Estimates, from a fitted model

Columns: ML-estimated atomic volume [Å³]; ML-estimated enthalpy of formation ΔH_f [eV/atom]
U5B4C5 | 12.5, -0.53
Pr2Pa2SiO7 | 14.8, -3.57
Th2O3 | 15.9, -3.73
Hf0.9U0.1Ru | 17.1, -0.77
U0.6Yb0.4Ni2B2 | 11.6, -0.51
PuTa2H2CO6 | 11.7, -2.34
UAsPt5 | 16.9, -0.63
Fm-3m ThSiAu2 | 20, -0.68
Rb6U5P2O23 | 17.6, -3.01
U2SnH4O10 (Fddd, #70) | 12.7, -2.22
UP6H6O6 | 14.2, -1.24
Li0.04Cs1.96UMoI2O12 | 18.5, -1.78
ThCu | 23, -0.19
Mn3U3Al7Ge5 | 17.5, -0.43
Pu2CO10 | 16.0, -2.05
UAs2H2CO9 | 13.7, -1.79
ThSiTe | 26, -1.06
Rb2ThPd3S6 | 25, -1.15
Sr2CoUSe6 | 25, -1.44
Th2ZnP3O12 | 12.8, -3.13
Na4UP2O10 | 13.6, -2.72
Li4UPb3S11 | 23, -0.91
At2H | 29, 0.04
CsU2I5O4 | 32, -2.09
UCo2O5 (Aem2, #39) | 12.1, -2.28
UH6Br1.8N0.2O5 | 13.6, -1.48
K2S19Th9 | 24, -2.23
Pnma Li2U3Ge2O16 | 14.4, -2.68